Surrogate-model predictions

When P-3m1 TiS2(0001) on C2/c Y2GeO5(20-1) is calculated with ML-predicted r2SCAN+rVV10, the interface separation energy is 0.4 J/m^2. When a BaS3(100)/KZnF3(100) stack is calculated with ML-predicted r2SCAN+rVV10, the interface separation energy is 0.8 J/m^2.